Machine-learning estimates for known or invented materials

Bi2BaB4O10 (space group P21/c), K substituting for Ba (KBa); ML-r2SCAN with HSE06 band edges (remark: further charges may be stable); transition level above valence band (0/-1): 0.9 eV
TiZnHo2O6 (space group P21/c), O-site vacancy (VO); ML-r2SCAN with HSE06 band edges (remark: further charges may be stable; 4f levels left out); transition level above valence band (0/-1): 4.2 eV
BaSi2O2N2 (space group Pbcn), C substituting for N (CN); ML-DD-RSH-CAM (remark: further charges may be stable); transition level above valence band (0/-1): 3.2 eV
ordered Ga0.5In0.5N (space group Pmc21), native N interstitial (N_i); ML-HSE06 (remark: further charges may be stable); transition level above valence band (0/-1): 1.8 eV
Hg2TeO3 (space group P21/c), Cr substituting for Te (CrTe); ML-r2SCAN+rVV10 with HSE06 band edges (remark: further charges may be stable); transition level above valence band (0/-1): 1.8 eV
ScGa3N4 (space group Cm), N on Ga's site; ML-r2SCAN with HSE06 band edges (remark: further charges may be stable); transition level above valence band (0/-1): 2.4 eV
Th2Se5 (space group Pbcn), Sb substituting for Se (SbSe); ML-DD-RSH-CAM (remark: further charges may be stable); transition level above valence band (0/-1): 0.1 eV
GaInZnO4 (space group R3m), Li substituting for Zn (LiZn); ML-r2SCAN with HSE06 band edges (remark: further charges may be stable); transition level above valence band (0/-1): 0.8 eV
As2Te2S9 (space group C2), Te-site vacancy (VTe); ML-r2SCAN with HSE06 band edges (remark: further charges may be stable); transition level above valence band (0/-1): 1.0 eV
SnBaO3 (space group Pnma), Sb substituting for Sn (SbSn); ML-r2SCAN with HSE06 band edges (remark: further charges may be stable); transition level above valence band (0/-1): 3.3 eV
Ga5P3Se3 (space group Pmm2), N substituting for Se (NSe); ML-HSE06 (remark: further charges may be stable); transition level above valence band (0/-1): 0.3 eV
CuGaCd2MgSe2S3 (space group Pna21), Se-on-Cd antisite defect (SeCd); ML-r2SCAN with HSE06 band edges (remark: further charges may be stable); transition level above valence band (0/-1): 1.3 eV
SiC (space group R3m), Ni substituting for Si (NiSi); ML-HSE06 (remark: further charges may be stable); transition level above valence band (0/-1): 1.1 eV
ordered Ge0.1875Si0.8125 (space group P1), Ba substituting for Ge (BaGe); ML-r2SCAN with HSE06 band edges (remark: further charges may be stable); transition level above valence band (0/-1): 0.5 eV
Al4Y2Sr6O15 (space group C2), Ba substituting for Y (BaY); ML-r2SCAN with HSE06 band edges (remark: further charges may be stable); transition level above valence band (0/-1): 1.4 eV
MgGa2S4 (space group Fd-3m), S on Ga's site; ML-r2SCAN with HSE06 band edges (remark: further charges may be stable); transition level above valence band (0/-1): 1.7 eV